Estimated by a model fitted to DFT

SiO2 (P3221), interstitial As atom in charge state 0, α-quartz | ML-predicted r2SCAN | rate-limiting migration barrier: 0.65 eV
bulk 2H-MoS2, Ga on Mo's site next to Ta on Mo's site | surrogate HSE06 | binding energy at E_F = the conduction band's bottom: -1.21 eV
rutile SnO2, Mn on the Sn site next to Se replacing an O atom | estimated HSE06 (remark: shallow levels aren't counted) | ε(+5/+3) referenced to the valence band edge: 0.32 eV
wurtzite GaN, O_N-Li_i complex | estimated HSE06 | reaction energy gain for O_N(+1) + Li_i(+1) + 2 e⁻ → O_N–Li_i(0): -0.33 eV
3C-SiC, complex of Al on the Si sublattice and a single Zn atom replacing C at nearest-neighbour separation | ML-HSE06 | charge-neutral pair binding energy: 1.54 eV
monoclinic HfO2 (P21/c), Ti on the Hf sublattice next to substitutional Ta on the Hf site | ML-HSE06 | binding energy for Ta_Hf(-1) + Ti_Hf(-2) → Ta_Hf–Ti_Hf(-3): -0.31 eV
wurtzite ZnO, nearest-neighbour pair of N on the O sublattice and substitutional Sn on the Zn site | ML-HSE06 | charge-neutral pair binding energy: 2.73 eV
rutile GeO2, vacancy left by a missing O atom next to one C atom in place of a host O atom | ML-predicted HSE06 (remark: shallow levels aren't counted) | thermodynamic charge transition level (+4/+2) from the valence band: 1.24 eV